Machine-learning estimates, not calculations

ML-estimated r²SCAN+rVV10 predicts that Pm-3m Pd3Sn(110) on Cmcm YGe3(010) has an interface separation energy of 3.78 J/m².
ML-estimated r²SCAN+rVV10 gives Ti(0001)/orthorhombic perovskite-type CaTiO3(100) (remark: this method failed a lab check: a work of adhesion's change between two substrates) a work of interfacial separation per unit area of 2.78 J/m².